Surrogate-model predictions

At the estimated HSE06 level, a single Ga atom replacing O as a nearest neighbour of F on the O sublattice in wurtzite ZnO (space group P63mc) shows a binding energy with pair and constituents neutral of 2.2 eV.

According to ML-HSE06, a single As atom replacing Si next to a single W atom replacing Si in 4H-SiC (space group P63mc) has a binding energy (positive if they attract) (As_Si(+1) + W_Si(+2) → As_Si–W_Si(+3)) of -0.94 eV.

At the surrogate HSE06 level, the P_Ga-Te_O complex in β-Ga2O3 shows an energy lowering upon pairing, P_Ga(0) + Te_O(0) → P_Ga–Te_O(0) of 0.75 eV.

At the ML-estimated HSE06 level, Al on Si's site next to Be on Ge's site in zinc-blende SiGe (an ordered alloy) shows an energy released by the reaction Al_Si(-1) + Be_Ge(-2) → Al_Si–Be_Ge(-3) of -1.01 eV.

At the surrogate HSE06 level, Mn in place of one In atom beside a Cu_In substitution in zinc-blende InP shows a binding energy for Cu_In(0) + Mn_In(+1) → Cu_In–Mn_In(+1) of 0.31 eV.

According to surrogate HSE06, the Mg_W-Mg_W complex in 2H-WSe2 (space group P63/mmc) has a pair binding energy at total charge -2 of 0.87 eV.

At the estimated HSE06 level, a complex of a Sb atom occupying a Zr site and Ta replacing a Zr atom in HfZrO4 (space group Pc) (an ordered alloy) shows a complex binding energy with E_F at the host's own trapped hole's level of 0 eV.

According to ML-estimated HSE06, Zr occupying one La site in the first coordination shell of the N-on-O substitution in rhombohedral LaAlO3 (space group R-3c) has a binding energy, neutral complex from neutral partners of 3.32 eV.

At the ML-predicted HSE06 level, Hf on Ga's site next to interstitial N in wurtzite GaN shows a complex binding energy with E_F at the conduction band's bottom of 1.47 eV.

At the surrogate HSE06 level, boron replacing a hafnium atom paired with tungsten at a hafnium site in polar orthorhombic HfO2 shows a binding energy of the pair in charge state +1 of 1.06 eV.

According to surrogate HSE06, an O_i interstitial beside the indium vacancy in bixbyite In2O3 has a binding energy of the complex formed via v_In(+1) + O_i(+1) → v_In–O_i(+2) of 1.84 eV.

At the surrogate HSE06 level, the nearest-neighbour pair of a single Be atom replacing B and a single Ti atom replacing B in bulk hexagonal BN shows a complex binding energy with E_F at mid-gap of 1.31 eV.

According to ML-HSE06, silicon on the gallium site next to a lithium interstitial in zinc-blende GaP has a binding energy (positive if they attract) (between neutral defects) of -0.18 eV.

According to surrogate HSE06, O on N's site next to interstitial Co in sinoite (Si2N2O) has a stabilization energy of the pair in O_N(-1) + Co_i(+1) → O_N–Co_i(0) of 2.29 eV.

According to ML-estimated HSE06, the first-neighbour pair formed by Cu occupying one Mg site and an extra Co atom between lattice sites in rock-salt MgO has a binding energy with the Fermi level at the valence band's top of -0.75 eV.

According to ML-estimated HSE06, a single Mg atom replacing Si in the first coordination shell of the C_Si substitutional defect in β-Si3N4 has a binding energy when E_F lies at the conduction band's bottom of -1.77 eV.

According to ML-estimated HSE06, a complex of an interstitial Li atom and Ca substituting for Zr at nearest-neighbour separation in monoclinic ZrO2 has an energy released by the reaction Ca_Zr(0) + Li_i(+1) → Ca_Zr–Li_i(+1) of 0.32 eV.

According to ML-predicted HSE06, a Fe_Ti substitution paired with a H interstitial in anatase TiO2 (space group I41/amd) has a binding energy (positive if they attract) (Fe_Ti(-1) + H_i(+1) → Fe_Ti–H_i(0)) of 0.18 eV.

According to ML-predicted HSE06, a nearest-neighbor pair of substitutional Y on the In sublattice and a Te atom occupying an As site in CuAu-I ordered InGaAs2 (space group P-4m2) (an ordered alloy) has a binding energy of the +1 complex of 0.04 eV.

At the ML-HSE06 level, Na in place of one Sn atom next to Nb replacing a Sn atom in rutile SnO2 shows a neutral complex dissociation energy of 3.31 eV.

At the ML-predicted HSE06 level, C on N's site next to interstitial Na in wurtzite AlN shows a binding energy (positive if they attract) (C_N(+3) + Na_i(+1) → C_N–Na_i(+4)) of -0.59 eV.

According to ML-HSE06, one Be atom in place of a host Zn atom adjacent to the Ca_Zn substitutional defect in InGaZnO4 (space group P2/m) (an ordered alloy) has a defect-pair binding energy for Be_Zn(0) + Ca_Zn(0) → Be_Zn–Ca_Zn(0) of 0.19 eV.

At the ML-estimated HSE06 level, a nearest-neighbor pair of Si on the Al site and Be on the Al site in alpha-Al2O3 shows a complex binding energy for total charge -2 of 0.02 eV.

At the ML-predicted HSE06 level, the 1NN complex of one La atom in place of a host Sr atom with the C_O substitutional defect in tetragonal SrTiO3 shows an energy lowering upon pairing, C_O(0) + La_Sr(+1) → C_O–La_Sr(+1) of 0.05 eV.

According to estimated HSE06, the first-neighbour pair formed by Ba on the Mo sublattice and Al substituting for Mo in 2H-MoS2 (space group P63/mmc) has a neutral binding energy of 1.58 eV.

At the ML-HSE06 level, the Cu_Ga-Sr_Ga pair in zinc-blende GaAs shows a binding energy of the pair in charge state -1 of 0.38 eV.

According to ML-estimated HSE06, the Mg_Cu-Si_Cu pair in cuprite (Cu2O) has a binding energy when E_F lies at the valence band's top of -0.23 eV.

According to ML-estimated HSE06, an interstitial Na atom directly beside Sn occupying one C site in cubic diamond (C) has a binding energy of the complex formed via Sn_C(0) + Na_i(+1) + 2 e⁻ → Sn_C–Na_i(-1) of 0.46 eV.

According to estimated HSE06, chlorine at an oxygen site paired with a silicon atom occupying a lanthanum site in hexagonal La2O3 has an energy lowering upon pairing, Cl_O(+3) + Si_La(+1) → Cl_O–Si_La(+4) of 0.72 eV.

According to ML-estimated HSE06, substitutional lithium on the beryllium sublattice paired with a Zn_Be substitution in wurtzite BeO has a binding energy evaluated at the conduction band's bottom of -0.97 eV.

According to ML-HSE06, Ga on Si's site next to P on O's site in alpha-quartz SiO2 (space group P3221) has an energy gain upon Ga_Si(-1) + P_O(0) → Ga_Si–P_O(-1) of 0.68 eV.

According to ML-HSE06, Li on the Zn sublattice paired with a single Te atom replacing S at nearest-neighbour distance in zinc-blende ZnS has a binding energy (positive if they attract) (Li_Zn(-1) + Te_S(+2) + h⁺ → Li_Zn–Te_S(+2)) of 1.45 eV.